Q: What does ML-r2SCAN give for amorphous SiO2/HfO2 with an oxide layer of 75% Po and 25% Mg (remark: a learned potential made the glass; this method failed a lab check; the HfO2 is largely crystalline)?
A: The threshold voltage shift ΔV_th is -0.782 V.

Q: What does ML-r2SCAN give for (Ta,Tl)O_x-inserted amorphous SiO2/HfO2 (inserted cations: 75% Ta, 25% Tl) (remark: a learned potential made the glass; this method failed a lab check; the HfO2 is largely crystalline)?
A: The threshold voltage shift ΔV_th is -0.452 V.

Q: What does ML-r2SCAN give for amorphous SiO2/HfO2 with an oxide layer of 75% Lu and 25% Mo (remark: a learned potential made the glass; this method failed a lab check; the HfO2 is largely crystalline)?
A: The threshold voltage shift ΔV_th is -0.153 V.

Q: What does ML-r2SCAN give for TeO_x-inserted amorphous SiO2/HfO2 (remark: a learned potential made the glass; this method failed a lab check; the HfO2 is largely crystalline)?
A: The threshold voltage shift ΔV_th is -0.913 V.

Task: estimate the ML-r2SCAN result for (Mo,Ra)O_x-inserted amorphous SiO2/HfO2 (inserted cations: 50% Mo, 50% Ra) (remark: a learned potential made the glass; this method failed a lab check; the HfO2 is largely crystalline).
Answer: threshold voltage shift ΔV_th -0.851 V

Q: What does ML-r2SCAN give for (W,Yb)O_x-inserted amorphous SiO2/HfO2 (inserted cations: 50% W, 50% Yb) (remark: a learned potential made the glass; this method failed a lab check; the HfO2 is largely crystalline)?
A: The threshold voltage shift ΔV_th is -0.102 V.

Q: What does ML-r2SCAN give for a-SiO2/YO_x/a-HfO2 (3.6×10¹⁴ Y atoms/cm² in the interlayer) (remark: a learned potential made the glass; this method failed a lab check; the HfO2 is largely crystalline)?
A: The threshold voltage shift ΔV_th is -0.389 V.

Task: estimate the ML-r2SCAN result for (B,In)O_x-inserted amorphous SiO2/HfO2 (inserted cations: 75% B, 25% In) (remark: a learned potential made the glass; this method failed a lab check; the HfO2 is largely crystalline).
Answer: threshold voltage shift ΔV_th -0.127 V

Task: estimate the ML-r2SCAN result for (Ca,Sn)O_x-inserted amorphous SiO2/HfO2 (inserted cations: 75% Ca, 25% Sn) (remark: a learned potential made the glass; this method failed a lab check; the HfO2 is largely crystalline).
Answer: threshold voltage shift ΔV_th -0.691 V

Task: estimate the ML-r2SCAN result for amorphous SiO2/HfO2 with an oxide layer of 75% Li and 25% Bi (remark: a learned potential made the glass; this method failed a lab check; the HfO2 is largely crystalline).
Answer: threshold voltage shift ΔV_th -1.014 V

Q: What does ML-r2SCAN give for (Sr,B)O_x-inserted amorphous SiO2/HfO2 (inserted cations: 75% Sr, 25% B) (remark: a learned potential made the glass; this method failed a lab check; the HfO2 is largely crystalline)?
A: The threshold voltage shift ΔV_th is -0.986 V.

Q: What does ML-r2SCAN give for (La,V)O_x-inserted amorphous SiO2/HfO2 (inserted cations: 50% La, 50% V) (remark: a learned potential made the glass; this method failed a lab check; the HfO2 is largely crystalline)?
A: The threshold voltage shift ΔV_th is -0.386 V.

Q: What does ML-r2SCAN give for (Sr,Be)O_x-inserted amorphous SiO2/HfO2 (inserted cations: 75% Sr, 25% Be) (remark: a learned potential made the glass; this method failed a lab check; the HfO2 is largely crystalline)?
A: The threshold voltage shift ΔV_th is -0.956 V.

Task: estimate the ML-r2SCAN result for (Gd,Tl)O_x-inserted amorphous SiO2/HfO2 (inserted cations: 75% Gd, 25% Tl) (remark: a learned potential made the glass; this method failed a lab check; the HfO2 is largely crystalline).
Answer: threshold voltage shift ΔV_th -0.635 V

Task: estimate the ML-r2SCAN result for (Pr,Nd)O_x-inserted amorphous SiO2/HfO2 (inserted cations: 75% Pr, 25% Nd) (remark: a learned potential made the glass; this method failed a lab check; the HfO2 is largely crystalline).
Answer: threshold voltage shift ΔV_th -0.608 V

Task: estimate the ML-r2SCAN result for PbO_x-inserted amorphous SiO2/HfO2 (remark: a learned potential made the glass; this method failed a lab check; the HfO2 is largely crystalline).
Answer: threshold voltage shift ΔV_th -0.914 V

Task: estimate the ML-r2SCAN result for (Li,Gd)O_x-inserted amorphous SiO2/HfO2 (inserted cations: 75% Li, 25% Gd) (remark: a learned potential made the glass; this method failed a lab check; the HfO2 is largely crystalline).
Answer: threshold voltage shift ΔV_th -0.772 V

Q: What does ML-r2SCAN give for (V,Zr)O_x-inserted amorphous SiO2/HfO2 (inserted cations: 75% V, 25% Zr) (remark: a learned potential made the glass; this method failed a lab check; the HfO2 is largely crystalline)?
A: The threshold voltage shift ΔV_th is -0.192 V.

Task: estimate the ML-r2SCAN result for (Sr,P)O_x-inserted amorphous SiO2/HfO2 (inserted cations: 75% Sr, 25% P) (remark: a learned potential made the glass; this method failed a lab check; the HfO2 is largely crystalline).
Answer: threshold voltage shift ΔV_th -0.944 V

Q: What does ML-r2SCAN give for (Tm,Li)O_x-inserted amorphous SiO2/HfO2 (inserted cations: 50% Tm, 50% Li) (remark: a learned potential made the glass; this method failed a lab check; the HfO2 is largely crystalline)?
A: The threshold voltage shift ΔV_th is -0.644 V.

Q: What does ML-r2SCAN give for (In,Sn)O_x-inserted amorphous SiO2/HfO2 (inserted cations: 50% In, 50% Sn) (remark: a learned potential made the glass; this method failed a lab check; the HfO2 is largely crystalline)?
A: The threshold voltage shift ΔV_th is -0.083 V.

Task: estimate the ML-r2SCAN result for (Ho,Ce)O_x-inserted amorphous SiO2/HfO2 (inserted cations: 75% Ho, 25% Ce) (remark: a learned potential made the glass; this method failed a lab check; the HfO2 is largely crystalline).
Answer: threshold voltage shift ΔV_th -0.411 V

Task: estimate the ML-r2SCAN result for amorphous SiO2/HfO2 with an oxide layer of 50% Rb and 50% Ga (remark: a learned potential made the glass; this method failed a lab check; the HfO2 is largely crystalline).
Answer: threshold voltage shift ΔV_th -1.025 V

Q: What does ML-r2SCAN give for amorphous SiO2/HfO2 with an oxide layer of 75% Be and 25% Ba (remark: a learned potential made the glass; this method failed a lab check; the HfO2 is largely crystalline)?
A: The threshold voltage shift ΔV_th is -0.417 V.